Estimated by a model fitted to DFT

Task: estimate the ML-predicted HSE06 result for a Cu atom at an interstitial site next to interstitial Ni in 4H-SiC.
Answer: binding energy (positive if they attract) (Cu_i(+1) + Ni_i(0) → Cu_i–Ni_i(+1)) 0.51 eV

Task: estimate the surrogate HSE06 result for the Cd-on-Zr substitution next to Mo occupying one Zr site in monoclinic ZrO2 (remark: shallow levels aren't counted).
Answer: +2/+1 thermodynamic level below the CBM 4.48 eV

Task: estimate the ML-predicted HSE06 result for a F_i interstitial beside substitutional Li on the Hf sublattice in monoclinic HfO2 (remark: shallow levels aren't counted).
Answer: transition level above valence band (-2/-4) 2.53 eV

Q: What does ML-estimated HSE06 give for a complex of F on the O site and an extra, interstitial O atom in alpha-quartz SiO2 (remark: shallow levels aren't counted)?
A: The location of ε(0/-1) above the valence band edge is 2.4 eV.

Task: estimate the ML-estimated HSE06 result for Hf substituting for Ga beside substitutional Br on the O sublattice in β-Ga2O3.
Answer: binding energy with pair and constituents neutral -0.82 eV

Task: estimate the estimated HSE06 result for lutetium substituting for silicon next to a manganese atom at an interstitial site in silicon.
Answer: energy released by the reaction Lu_Si(0) + Mn_i(+2) → Lu_Si–Mn_i(+2) 1.02 eV

Q: What does surrogate HSE06 give for Si on the Ge site next to a Be interstitial in quartz-type GeO2?
A: The binding energy (positive if they attract) (Fermi level at mid-gap) is 0.07 eV.

Task: estimate the ML-estimated HSE06 result for the nearest-neighbour pair of P occupying one O site and I substituting for O in theta-Al2O3 [C2/m].
Answer: binding energy (positive if they attract) (I_O(+1) + P_O(0) → I_O–P_O(+1)) 0.62 eV